ML estimates for known or invented materials.

| crystal | functional | remark | result |
|---|---|---|---|
| non-crystalline S-Sb-Si (22 at.% Sb and 10 at.% Si, balance S) | ML-r2SCAN+D3 | a learned potential made the glass | predicted electronic gap not counting tail states 2.0 eV |
| amorphous Ge30Si10Te34Se26 | ML-r2SCAN+D3 | a learned potential made the glass | predicted electronic gap not counting tail states 1.2 eV |
| amorphous Si–La–Al–O (19.2 at.% Si, 11.2 at.% La, 5.8 at.% Al and 63.8 at.% O) | ML-hybrid DFT (HSE06) | a learned potential made the glass | predicted gap with tail states 5.7 eV |
| amorphous GeSbS (atomic ratio Ge:Sb:S = 43:13:44) | ML-r2SCAN+D3 | a learned potential made the glass | predicted electronic gap not counting tail states 1.4 eV |
| amorphous Si–La–Mg–O–N (24.9 at.% Si, 10.1 at.% La, 5.2 at.% Mg, 38.8 at.% O and 20.9 at.% N) | ML-hybrid DFT (HSE06) | a learned potential made the glass | predicted gap with tail states 4.3 eV |
| amorphous Si65Al35 oxynitride with 37% N | ML-hybrid DFT (HSE06) | a learned potential made the glass | predicted gap with tail states 4.6 eV |
| amorphous Si–Al–Y–La–O–N (18.2 at.% Si, 15.1 at.% Al, 2.3 at.% Y, 2.3 at.% La, 54.7 at.% O and 7.5 at.% N) | ML-hybrid DFT (HSE06) | a learned potential made the glass | predicted gap with tail states 4.8 eV |
| amorphous Ta59Si41 oxynitride with 37% N | ML-DFT (r2SCAN) | a learned potential made the glass | predicted gap with tail states 2.4 eV |
| amorphous SiAsSbTe (atomic ratio Si:As:Sb:Te = 13:29:13:45) | ML-hybrid DFT (HSE06) | a learned potential made the glass | predicted electronic gap not counting tail states 1.5 eV |
| amorphous Al57Sc38Se5 oxide | ML-hybrid DFT (HSE06) | a learned potential made the glass | predicted gap with tail states 5.2 eV |
| amorphous Si–Ta–O–N (29.4 at.% Si, 5.2 at.% Ta, 53 at.% O and 12.4 at.% N) | ML-DFT (r2SCAN) | a learned potential made the glass | predicted gap with tail states 2.7 eV |
| amorphous Y–Ge–O (28.6 at.% Y, 9.5 at.% Ge and 61.9 at.% O) | ML-DFT (r2SCAN) | a learned potential made the glass | predicted gap with tail states 4.0 eV |